Surrogate-model predictions

- AgCoO2 (0001) (P6_3/mmc) covered by HfO2 (110) (Pca2_1): estimated r2SCAN+rVV10 ideal work of separation (W_sep) 1.26 J m-2
- CoGa (111) (Pm-3m) covered by Ni3Sn4 (100) (C2/m): estimated r2SCAN+rVV10 ideal work of separation (W_sep) 3.5 J m-2
- Ru5Si3 (100) (Pbam) covered by ZrRu (100) (Pm-3m): estimated r2SCAN+rVV10 ideal work of separation (W_sep) 5.19 J m-2
- SnSe (100) (Pnma) covered by Co2MnSi (211) (Fm-3m): estimated r2SCAN+rVV10 (remark: this method failed a lab check: work of separation) ideal work of separation (W_sep) 1.57 J m-2
- TiB2 (10-11) (P6/mmm) covered by Ta2AlC (0001) (P6_3/mmc): estimated r2SCAN+rVV10 ideal work of separation (W_sep) 4.99 J m-2
- B13C2 (01-15) (R-3m) covered by Ir (111) (Fm-3m): estimated r2SCAN+rVV10 ideal work of separation (W_sep) 4.53 J m-2
- TaP (103) (I4_1md) covered by Ho (10-10) (P6_3/mmc): estimated r2SCAN+rVV10 ideal work of separation (W_sep) 3.37 J m-2
- I4/m Nb5Te4(110) on F-43m TaRuSb(110): estimated r2SCAN+rVV10 (remark: this method failed a lab check: work of separation) ideal work of separation (W_sep) 1.5 J m-2
- RbLuS2 (10-11) (R-3m) covered by MoTe2 (0001) (P6_3/mmc): estimated r2SCAN+rVV10 ideal work of separation (W_sep) 0.24 J m-2
- TiGa3 (112) (I4/mmm) covered by BaMoO3 (100) (Pm-3m): estimated r2SCAN+rVV10 ideal work of separation (W_sep) 2.02 J m-2
- ZnSiN2 (010) (Pna2_1) covered by NiSb2 (010) (Pnnm): estimated r2SCAN+rVV10 (remark: this method failed a lab check: work of separation) ideal work of separation (W_sep) 1.17 J m-2
- Fm-3m NaI(110) on P212121 BeO2H2(001): estimated r2SCAN+rVV10 ideal work of separation (W_sep) 0.37 J m-2